Hg3AsBr0.94Cl0.06O4 is known to have a room-temperature ML-estimated band gap of 2.9 eV.